Machine-learning estimates, not calculations

When diffusion of the Y_C-V_C complex in cubic carbon in Fd-3m (diamond-cubic, neutral) is calculated with ML-predicted r²SCAN, the migration barrier is 9.25 eV. We ran estimated HSE06 on diffusion of interstitial niobium in cubic silicon carbide in F-43m (3C, neutral) and found that its migration barrier is 1.85 eV. When Ni migration by the interstitial mechanism in TiO2 in P42/mnm (rutile, charge +4) is calculated with ML-estimated r²SCAN, the migration barrier is 1.89 eV. When diffusion of interstitial boron in tetragonal hafnium silicate in I41/amd (zircon-type, +1 charge state) is calculated with estimated HSE06, the migration barrier is 0.91 eV. We ran ML-estimated r²SCAN on diffusion of the Mg_C-V_C complex in cubic titanium carbide in Fm-3m (rock-salt) and found that its migration barrier is 4.95 eV. When Pd migration by the interstitial mechanism in Y3Al5O12 in Ia-3d (garnet, charge +3) is calculated with ML-estimated HSE06, the migration barrier is 1.08 eV. We ran ML-predicted r²SCAN on diffusion of the Sb_Ge-V_Ge complex in cubic germanium in Fd-3m (diamond-cubic, -1 charge state) and found that its migration barrier is 0.95 eV. We ran surrogate r²SCAN on diffusion of interstitial aluminum in cubic zinc selenide in F-43m (zinc-blende, -1 charge state) and found that its migration barrier is 0.96 eV. When diffusion of interstitial molybdenum in cubic indium phosphide in F-43m (zinc-blende, +2 charge state) is calculated with surrogate HSE06, the migration barrier is 1.28 eV. We ran surrogate HSE06 on O migration by the vacancy mechanism in AlAs in F-43m (zinc-blende, on As's site, paired with a vacancy of As, charge 0) and found that its migration barrier is 2.66 eV. We ran estimated r²SCAN on diffusion of the W_Y-V_Y complex in cubic yttrium oxide in Ia-3 (bixbyite, neutral) and found that its migration barrier is 3.41 eV. We ran ML-r²SCAN on diffusion of interstitial chromium in rhombohedral lanthanum aluminate in R-3c (rhombohedral, +3 charge state) and found that its migration barrier is 1.96 eV.